non-crystalline magnesium silicon lanthanum yttrium oxide (Mg0.41Si0.35La0.21Y0.03O1.47) by ML-DFT-r2SCAN (remark: a learned potential made the glass) => estimated bandgap with tail states 4.3 eV
non-crystalline Si-La-O (cation ratio Si:La = 83:17) by ML-DFT-r2SCAN (remark: a learned potential made the glass) => estimated bandgap with tail states 4.6 eV
amorphous Ge11Ga12Te48Se29 by ML-DFT-HSE06 (remark: a learned potential made the glass) => estimated bandgap energy with band tails omitted 1.5 eV
non-crystalline Si34.6Mg3O42.4N19.9 by ML-DFT-HSE06 (remark: a learned potential made the glass) => estimated bandgap with tail states 4.6 eV
non-crystalline S-Sb-Ga-As (17 at.% Sb, 13 at.% Ga and 10 at.% As, balance S) by ML-r2SCAN+D3 (remark: a learned potential made the glass) => estimated bandgap energy with band tails omitted 1.8 eV
amorphous Si18Ge5Te43Se34 by ML-DFT-HSE06 (remark: a learned potential made the glass) => estimated bandgap energy with band tails omitted 1.8 eV
non-crystalline aluminum magnesium tantalum oxide (Al0.66Mg0.27Ta0.07O1.435) by ML-DFT-HSE06 (remark: a learned potential made the glass) => estimated bandgap with tail states 5.1 eV
non-crystalline silicon aluminum lanthanum oxide (Si0.57Al0.34La0.09O1.785) by ML-DFT-r2SCAN (remark: a learned potential made the glass) => estimated bandgap with tail states 4.3 eV
non-crystalline Te-Si-Se (28 at.% Si and 23 at.% Se, balance Te) by ML-r2SCAN+D3 (remark: a learned potential made the glass) => estimated bandgap energy with band tails omitted 1.5 eV
non-crystalline Ge-As-Te (22 at.% As and 15 at.% Te, balance Ge) by ML-r2SCAN+D3 (remark: a learned potential made the glass) => estimated bandgap energy with band tails omitted 1.2 eV
non-crystalline Si20.2Ta14.7O41N24.1 by ML-DFT-r2SCAN (remark: a learned potential made the glass) => estimated bandgap with tail states 2.4 eV
non-crystalline S-As-Se-Ge (19 at.% As, 12 at.% Se and 11 at.% Ge, balance S) by ML-r2SCAN+D3 (remark: a learned potential made the glass) => estimated bandgap energy with band tails omitted 2.2 eV
non-crystalline Mg15.1Si15.1La14.2O33.3N22.2 by ML-DFT-r2SCAN (remark: a learned potential made the glass) => estimated bandgap with tail states 2.7 eV
amorphous Si86Y14 oxynitride with 10% N by ML-DFT-HSE06 (remark: a learned potential made the glass) => estimated bandgap with tail states 5.1 eV
non-crystalline Ga-S (32 at.% S, balance Ga) by ML-DFT-HSE06 (remark: a learned potential made the glass) => estimated bandgap energy with band tails omitted 2.2 eV
non-crystalline Si28.1Ta6.6O50.3N15 by ML-DFT-HSE06 (remark: a learned potential made the glass) => estimated bandgap with tail states 3.5 eV